Surrogate-model predictions

Formula  Theory  Remark  Work per unit area to separate the interface into two free surfaces [J m-2]
film of tetragonal Nb$_{5}$Te$_{4}$(100) on cubic ScPtSb(110)  estimated r²SCAN+rVV10  this method failed a lab check: work of separation  1
I4/mmm TiGa3(112) on Im-3m W(110)  estimated r²SCAN+rVV10  -  4.1
film of hexagonal Zr$_{5}$Al$_{3}$C(10$\bar{1}$0) on orthorhombic perovskite BaTiO$_{3}$(100)  estimated r²SCAN+rVV10  this method failed a lab check: work of separation  2.4
film of cubic TiIr$_{3}$(111) on cubic CdTe(111)B  estimated r²SCAN+rVV10  this method failed a lab check: work of separation  2